Learned estimates of DFT results for possibly hypothetical materials (not simulated directly).

Compound & Space group & Method & Result \\
\hline
monoclinic TlCoBr3 & #8 & ML-r2SCAN+U and HSE06 & high-frequency relative permittivity 4.28 \\
triclinic BeMn(CO3)2 & #2 & ML-HSE06, on the structure from r2SCAN+U & high-frequency relative permittivity 2.83 \\
tetragonal BaCaTi2O6 & #123 & ML-r2SCANh & high-frequency relative permittivity 5.47 \\
monoclinic H15C16S3N5 & #4 & ML-DFT (r2SCAN) & electronic contribution to the dielectric constant from r2SCAN 3.24 \\